We note that Ho$_2$TeO$_6$ (P2$_1$2$_1$2$_1$) has an ML-estimated static dielectric constant of 11.6. Exercise 4. Use the fact that the ML-estimated static dielectric constant of Ca$_3$Ba$_2$Ta$_4$O$_{15}$ is 26.1. NdLa(SbO$_3$)$_2$ has a room-temperature ML-estimated zero-frequency dielectric constant of 29.2. As for FeZnPO, its ML-estimated static dielectric constant is 29.